## NH4Ni(HCO2)3 (space group P63, hexagonal), H/Ni site exchange, charge: 0
ML-r2SCAN results
antisite pair formation energy (nearby sites): 1.91 eV

## gold in ruthenium at 450 K
ML-r2SCAN results
grain boundary segregation free energy: -0.72 eV

## ZrH/ZnO(10-10) interface
ML-r²SCAN with HSE06 band edges results
remark: this method failed a lab check
electron barrier height: -0.11 eV

## Hg0.6875Cd0.0625Mg0.25S0.6875Te0.3125/InAs on ZnTe(110)
ML-HSE06 + spin-orbit coupling results
remark: this method failed a lab check
valence band offset ΔE_v (positive if lower in InAs): -0.40 eV

## AgHgAsO4 (space group I41/a)
ML-TASK results
estimated band gap: 0.94 eV

## rhodium antimonide (RhSb) (space group P63/mmc, hexagonal), Sb/Rh site exchange, charge: 0
ML-r2SCAN results
antisite pair formation energy (nearby sites): 4.00 eV

## orthorhombic PdS2(001)/tetragonal Zn3P2(100), lattice match 2
ML-r²SCAN+rVV10 results
remark: this method failed a lab check
interface separation energy: 0.47 J m⁻²

## Nb2TlSbPd2O11 (space group P1, triclinic), (0 1 2)-oriented surface, from the bulk band edges
ML-HSE06 results
ionization energy: 7.09 eV

## TaSiSb3O12 (space group P42/mnm, tetragonal)
ML-HSE06, on the structure from r²SCANh results
HSE06 electronic dielectric constant: 3.90

## Y(NO3)3 (yttrium(III) nitrate) (space group Cc, monoclinic)
ML-r2SCAN results
total (electronic + ionic) dielectric constant: 5.16

## rubidium actinium platinum oxide (RbAcPtO3) (space group C2/m, monoclinic), (1 0 0)-oriented surface
ML-r2SCAN results
surface formation energy: 0.40 J m⁻²

## vanadium molybdenum oxide (V2MoO6) (space group P21/c, monoclinic)
ML-r²SCAN+U results
bulk modulus B_0: 220 GPa

## KSbO3–BaTiO3 heterointerface, coherently strained to (001)-oriented Ba0.5Pb0.5GeO3
an ML model of a dielectric-dependent hybrid + spin-orbit coupling results
remark: this method failed a lab check
valence band offset ΔE_v (positive if lower in BaTiO3): -0.79 eV

## trigonal Sb2Te(0001)/cubic MnSe(100) contact
ML-r²SCAN+rVV10 with HSE06 band edges results
remark: this method failed a lab check
electron barrier height: 1.67 eV

## Ni5PdSbTe2 (space group I4mm), (110) surface
ML-r2SCAN results
surface formation energy: 0.73 J m⁻²

## ScI3 (space group C2/m), (001) surface
ML-r²SCAN+rVV10 results
ionization energy: 6.49 eV

## Mg3Sc10CoRu8N4 (space group R-3m)
ML-r2SCAN results
ΔH_f: -0.82 eV per atom

## rubidium sodium uranium oxide (RbNaUO4) (space group P-1, triclinic), substitutional tantalum impurity at the uranium site (Ta_{U})
ML-HSE06 results
remark: further charges may be stable
transition level ε(+/0) measured from the VBM: 1.34 eV

## a-Te0.54Ga0.25Ge0.21
ML-r²SCAN+rVV10 results
remark: a learned potential made the glass
Young's modulus (Y): 30.6 GPa

## Ca2Au5Zn4 (space group I4mm)
ML-r2SCAN results
ħω_p: 4.90 eV

## Ni2Ge/InGaAs2(110) interface
ML-r2SCAN results
areal energy density of the interface: 0.97 J m⁻²

## InAlP (In content 25%)–In0.0625Al0.75Ga0.1875As heterointerface, coherently strained to (001)-oriented GaAs
ML-HSE06 + spin-orbit coupling results
remark: this method failed a lab check
conduction band offset ΔE_c (positive if lower in In0.25Al0.75P): 0.32 eV

## Zr7Al3GeAs3P (space group P-6m2, hexagonal), neutral phosphorus vacancy defect (v_{P}), P-rich growth conditions
ML-r²SCAN+rVV10 results
defect formation enthalpy ΔH_f: 3.88 eV

## thallium magnesium telluride (Tl2MgTe2) (space group P-3m1, trigonal)
ML-HSE06 results
estimated band gap: 0.54 eV